Estimates, from a fitted model

Columns: ML-estimated transverse speed of sound [km/s]; ML-estimated formation enthalpy [eV per atom]; ML-estimated thermal conductivity k [W/(cm K)]; ML-estimated highest phonon frequency [cm⁻¹]
LaFe0.99Co0.99As2 2.54, -0.77, 0.045, 270
Be2PbO4 3.27, -2.15, 0.074, 870
CsBiTeO 1.39, -1.04, 0.0067, 540
Cs3ReF7 1.44, -2.77, 0.008, 550
CBr2.4Cl0.6 1.26, -0.10, 0.012, 960
Na2GaAgS2O5 2.43, -1.55, 0.012, 910
BaMn0.05Zn0.95Pt2O6 2.25, -1.47, 0.036, 650
Sr3LuB3O9 3.00, -3.26, 0.019, 1300
Mg1.9Zn0.1Si0.44Sn0.55Bi0.01 3.41, -0.24, 0.026, 280
Ag3Ga5O9 2.56, -1.63, 0.048, 730
Ca3Lu4O9 3.07, -3.63, 0.027, 690
Lu2Be2V4O15 3.13, -2.86, 0.038, 1000
LiRb2I3 1.27, -1.61, 0.0072, 180
Ba0.42Ni4Sb10.41Sn1.59 2.40, -0.25, 0.12, 220
Li0.3Rh0.7 2.73, -0.10, 0.39, 340
Cd1.6Mg0.4Sn0.55Si0.44Bi0.01 2.02, -0.05, 0.030, 230